Na3CeSiO4 (P-1) by ML-r2SCAN meta-GGA (remark: without LO-TO splitting) => highest zone-center phonon frequency 936 cm⁻¹
Mg₁₄O₁₅ (P-1, No. 2) by ML-r²SCAN+U (remark: without LO-TO splitting) => highest zone-center phonon frequency 664 cm⁻¹